Estimates, from a fitted model

ML-estimated forbidden gap [eV]
PbBi₁.₀₆Sb₀.₉₄Te₄: 0.19
SnGeS4: 3.1
BeAgAsS₃: 2.2
P₄H₃ON₂Br: 3.5
Zn₀.₃Ga₀.₈₂P₀.₇S₀.₁₈: 2.1
H3NdSc6Se12: 1.3
MnGeO₂: 2.6
diiron triselenide: 0.76